Q: What does ML-DFT-HSE06 give for the point defect S_Sb in monoclinic Sb7Br (space group Pc, No. 7) (remark: further charges may be stable)?
A: The acceptor level (0/-) above Ev is 0.42 eV.

Q: What does ML-DFT-r2SCAN give for non-crystalline (SiO2)0.601(Ta2O5)0.252(La2O3)0.147 (remark: a learned potential made the glass)?
A: The formation energy per atom (ΔEf) is -3.12 eV/atom.